Surrogate-model predictions

monoclinic HfO2, single Fe atom replacing Hf next to a single La atom replacing Hf; surrogate HSE06; neutral binding energy: 0.86 eV
zinc-blende GaP (F-43m), nearest-neighbor pair of a V_Ga vacancy and lanthanum in place of one gallium atom; ML-HSE06; binding energy (attraction positive) for La_Ga(0) + v_Ga(0) → La_Ga–v_Ga(0): 0.83 eV
4H-SiC, Ag on Si's site next to interstitial N; surrogate HSE06; binding energy (positive if they attract) (Ag_Si(-1) + N_i(0) → Ag_Si–N_i(-1)): 1.59 eV
C (Fd-3m), Ag in interstitial configuration carrying total charge +2, diamond-cubic; ML-HSE06; migration barrier: 1.9 eV
β-Si3N4, complex of a single Li interstitial and a single Ti atom replacing Si at nearest-neighbour separation; ML-predicted HSE06; binding energy (positive if they attract) (between neutral defects): 2.55 eV
monoclinic ZrO2, Ca at a Zr site paired with a C_i interstitial; ML-estimated HSE06 (remark: shallow levels aren't counted); (-2/-3) level measured from the valence band maximum: 4.06 eV
wurtzite AlN, P_N substitutional defect immediately neighbouring a single C atom replacing N; ML-estimated HSE06 (remark: shallow levels aren't counted); thermodynamic charge transition level (+4/+3) from the valence band: 0.13 eV
bulk 2H-WS2, nearest-neighbor pair of Ti at a W site and Nb in place of one W atom; ML-estimated HSE06; binding energy of the pair in charge state -1: -0.07 eV
wurtzite GaN (P63mc), nearest-neighbor pair of Se at a N site and substitutional Mn on the Ga sublattice; estimated HSE06 (remark: shallow levels aren't counted); ε(+1/0) measured down from the conduction band edge: 1.91 eV
AlAs (F-43m), mobile interstitial Ga, q = +1, zinc-blende; estimated r2SCAN; migration barrier: 1.17 eV
alpha-quartz SiO2 (P3221), first-neighbour pair formed by a single P atom replacing Si and Li at an interstitial site; ML-HSE06; binding energy in the neutral charge state: 3.88 eV
α-Al2O3, substitutional lutetium on the aluminum sublattice paired with a Cl_i interstitial; ML-HSE06 (remark: shallow levels aren't counted); transition level above valence band (0/-1): 4.47 eV
2H-WSe2 (P63/mmc), first-neighbour pair formed by a single W atom replacing Se and a single Li atom replacing W; ML-HSE06; association energy for Li_W(0) + W_Se(0) → Li_W–W_Se(0): 0.75 eV
rock-salt MgO, F on O's site next to a vacancy of O; ML-estimated HSE06 (remark: shallow levels aren't counted); transition level above valence band (+3/+2): 2.22 eV
diamond-cubic Ge (Fd-3m), sulfur at a germanium site paired with interstitial oxygen; ML-estimated HSE06; binding energy (positive if they attract) (between neutral defects): 0.62 eV
rhombohedral LaAlO3, Be at an interstitial site adjacent to Zn occupying one La site; surrogate HSE06; fixed-charge binding energy (q = -2): 1.63 eV